## (110)-oriented Y2In3Ga2 surface (space group Cmmm)
ML-DFT-r2SCAN results
electron work function: 3.98 eV

## (11-1)-oriented BaPtAuSb2 surface (space group P2_1/m)
ML-r2SCAN+rVV10 results
electron work function: 3.77 eV

## (100)-oriented Hf5Ga2Te surface (space group I4/mcm)
ML-DFT-r2SCAN results
electron work function: 3.83 eV

## (110)-oriented LaMg4Zn2 surface (space group Cmmm)
ML-DFT-r2SCAN results
electron work function: 3.26 eV

## (11-2)-oriented Al3Cu2SbPd8Au12 surface (space group C2/m)
ML-DFT-r2SCAN results
electron work function: 4.93 eV

## (001)-oriented Ti2FeNi surface (space group P4/mmm)
ML-DFT-r2SCAN results
electron work function: 4.28 eV

## VZn5 (space group Cmmm), (001) surface
ML-DFT-r2SCAN results
electron work function: 4.25 eV

## (331)-oriented ScMgCuAu surface (space group F-43m)
ML-DFT-PBEsol results
electron work function: 3.73 eV

## (010)-oriented Ca3AuSi3 surface (space group C2/m)
ML-DFT-r2SCAN results
electron work function: 3.52 eV

## (100)-oriented RhPtSb6 surface (space group C2/m)
ML-r2SCAN+rVV10 results
electron work function: 4.74 eV

## Sc3Si2Rh3Au2 (space group R3m), (0001) surface
ML-DFT-r2SCAN results
electron work function: 4.13 eV

## (001)-oriented V4OC4 surface (space group Cmcm)
ML-DFT-r2SCAN results
electron work function: 4.97 eV